At the ML-r2SCAN with HSE06 band edges level, the c-BN(110)/lanthanum interface (remark: this method failed a lab check) shows an electron barrier of 2.59 eV.
According to ML-r2SCAN with HSE06 band edges, TiCr2 on GaN(10-10) (remark: this method failed a lab check) has an electron barrier of 0.69 eV.